Calculated results with some random noise added

HfO2 (space group Pca21), Mg on Hf's site next to N on O's site; approximate HSE06; pair binding energy for Mg<sub>Hf</sub><sup>-1</sup> + N<sub>O</sub><sup>+3</sup> -> (Mg<sub>Hf</sub>-N<sub>O</sub>)<sup>+2</sup> (isolated defects minus complex) 3.41 eV
corundum (alumina), Ca–Cl defect pair (Ca<sub>Al</sub>–Cl<sub>O</sub>); approximate HSE06; (+2/+1) level relative to the valence band maximum 0.23 eV
alpha-quartz silica (space group P3<sub>2</sub>21, trigonal), Ga–Li defect pair (Ga<sub>Si</sub>–Li<sub>i</sub>); approximate HSE06 (remark: Ga_Si–Li_i can rearrange into a lower defect); pair binding energy for p-type limit, E<sub>F</sub> = E<sub>v</sub> (isolated defects minus complex) 0.31 eV
alpha-gallium nitride, Al–O defect pair (Al<sub>Ga</sub>–O<sub>N</sub>); approximate HSE06; pair binding energy for neutral defects (isolated defects minus complex) 0.15 eV